Q: What does ML-HSE06 + spin-orbit coupling give for Ga0.3125In0.6875As/CdS, coherently strained to (001)-oriented InP (remark: this method failed a lab check)?
A: The VBO (In0.6875Ga0.3125As relative to CdS) is 1.40 eV.

Q: What does ML-HSE06 + spin-orbit coupling give for Ga0.4375In0.5625As/Al0.9375In0.0625As, coherently strained to (001)-oriented In0.375Al0.625As (remark: this method failed a lab check)?
A: The VBO (In0.5625Ga0.4375As relative to In0.0625Al0.9375As) is 0.47 eV.

Q: What does ML-HSE06 + spin-orbit coupling give for Ge/ZnS0.25Se0.625Te0.125, coherently strained to (110)-oriented GaP (remark: this method failed a lab check)?
A: The VBO (Ge relative to ZnS0.25Se0.625Te0.125) is 1.45 eV.

Q: What does ML-HSE06 + spin-orbit coupling give for GaP/Ga0.125Al0.875As, coherently strained to (110)-oriented GaAs (remark: this method failed a lab check)?
A: The VBO (GaP relative to Al0.875Ga0.125As) is 0.17 eV.